Machine-learning estimates for real and hypothetical materials (not calculations).

When the Hᵢ defect in HgBeTe₂ (space group No. 115) is calculated with an ML model of the study of a defect (r2SCAN+rVV10, against HSE06's band edges) (remark: further charges may be stable), the defect formation energy E_f (EF at midgap, most favorable chemical potentials) is 1.78 eV.
When the Ag_Pb defect in Ag₂BePbSe₄ (space group No. 82) (under the most favorable growth conditions for the defect) is calculated with ML-r2SCAN+rVV10 with HSE06 band edges (remark: further charges may be stable), the formation energy with the Fermi level at midgap is 1.29 eV.
We ran an ML model of the study of a defect (r2SCAN+rVV10, against HSE06's band edges) on the Hᵢ defect in ZnGa₂Se₄ (space group No. 5) (remark: further charges may be stable) and found that its defect formation energy E_f (EF at midgap, most favorable chemical potentials) is 1.62 eV.
We ran ML-r2SCAN with HSE06 band edges on the V_Bi defect in K₃Al₂Bi₃ (space group No. 63) (under the most favorable growth conditions for the defect) (remark: further charges may be stable) and found that its formation energy with the Fermi level at midgap is 1.43 eV.
When the Siᵢ defect in HgTe₂As₂SeS (space group No. 166) is calculated with an ML model of the study of a defect (r2SCAN+rVV10, against HSE06's band edges) (remark: further charges may be stable), the defect formation energy E_f (EF at midgap, most favorable chemical potentials) is 1.89 eV.
When Ti vacancy in MgTiNi2Bi2 (space group R3m) (in the growth that favours it most) is calculated with ML-r2SCAN+rVV10 with HSE06 band edges (remark: further charges may be stable), the formation energy with the Fermi level at midgap is 1.01 eV.
We ran ML-r2SCAN with HSE06 band edges on the Cᵢ defect in Rh2O3(II)-type Al₂O₃ (under the most favorable growth conditions for the defect) (remark: further charges may be stable) and found that its formation energy with the Fermi level at midgap is 7.72 eV.
We ran ML-r2SCAN with HSE06 band edges on Hf on Ta's site in GaTaO4 (space group P2/c) (in the growth that favours it most) (remark: further charges may be stable) and found that its formation energy with the Fermi level at midgap is 0.26 eV.
We ran an ML model of the study of a defect (r2SCAN, against HSE06's band edges) on interstitial H in Ag5Al25Se2S38 (space group C2) (remark: further charges may be stable) and found that its defect formation energy E_f (EF at midgap, most favorable chemical potentials) is 1.43 eV.
When the Al_Ge defect in CaGeO₃ (space group No. 62) (under the most favorable growth conditions for the defect) is calculated with ML-r2SCAN with HSE06 band edges (remark: further charges may be stable), the formation energy with the Fermi level at midgap is 0.31 eV.
We ran ML-r2SCAN+rVV10 with HSE06 band edges on the Sn_Ba defect in BaAg₂SnSe₄ (space group No. 23) (under the most favorable growth conditions for the defect) (remark: further charges may be stable) and found that its formation energy with the Fermi level at midgap is 0.62 eV.
When the Hᵢ defect in double perovskite Ca₂MgWO₆ (under the most favorable growth conditions for the defect) is calculated with ML-r2SCAN with HSE06 band edges (remark: further charges may be stable), the formation energy with the Fermi level at midgap is 0.26 eV.
We ran ML-r2SCAN with HSE06 band edges on the Au_O defect in Mg₂Ge₃O₈ (space group No. 12) (under the most favorable growth conditions for the defect) (remark: further charges may be stable) and found that its formation energy with the Fermi level at midgap is 3.81 eV.
We ran ML-r2SCAN+rVV10 with HSE06 band edges on the N_Se defect in SrSe (space group No. 225) (under the most favorable growth conditions for the defect) (remark: further charges may be stable) and found that its formation energy with the Fermi level at midgap is 1.62 eV.
We ran an ML model of the study of a defect (r2SCAN, against HSE06's band edges) on P on Si's site in SiO2 (space group Ibam) (remark: further charges may be stable) and found that its defect formation energy E_f (EF at midgap, most favorable chemical potentials) is 0.16 eV.
When the Irᵢ defect in Gd₂O₃ (space group No. 164) is calculated with an ML model of the study of a defect (r2SCAN, against HSE06's band edges) (remark: further charges may be stable), the defect formation energy E_f (EF at midgap, most favorable chemical potentials) is 4.94 eV.